Estimates, from a fitted model

For each compound: ML-estimated compression modulus [GPa]; ML-estimated melting point [K]
Mn3Ga3Fe8 | 125 1419
LaRu4Se12 | 92 1411
LuMn2O4 | 149 1913
Ti0.2Ni1.8 | 195 1622
LaPd1.96Ni0.04Ge2 (space group I4/mmm) | 108 1677
Mo4P2Al3C3 | 194 2021
BaNi2Sb2 | 56 1369
CaMg3Zr4S12 | 70 1503
VAg | 130 1460
SnMoS4 (space group Pnna, orthorhombic) | 41.1 1136
ZnGe2 (space group Pna21, orthorhombic) | 64 676
Ca2MgSe3 | 53 1856
Cu1.51Ag0.001I0.489 | 47.1 1052
SrNaF3 | 55 1306
GaFeTcOs | 250 1746
Sc0.66Zr0.34F3.4 | 71 1430
Sr3Sb2 | 34.6 1695
Ta0.02Nb0.98 | 172 2721
ZrAl4Si4 (space group P-3m1, trigonal) | 94 1217
AlHBr2 | 11.4 415
Mn3Re7B21 | 314 2377
Ta4H4BrNO6 | 97 1319
FeH0.1F1.9 | 93 1211
NZn2 | 115 1153